Learned estimates of DFT results for real and hypothetical materials

Compound  Symmetry  System  Method  Result
K2TeO2(NH2)2  P21/c  -  ML-r2SCAN  Debye temperature θ_D from the average phonon frequency 1581 K
Sn2S3  Pnma  interstitial hydrogen atom  ML-r2SCAN+rVV10, against HSE06's band edges  trap depth of the deepest defect level, relative to the nearest band edge 0.292 eV
CoRhPt  C2/m  -  ML-r2SCAN  magnetic moment per atom 1.108 μB per atom
Al6Cu4AgOs  R-3m  -  ML-r2SCAN  650 nm reflectance 60.5 %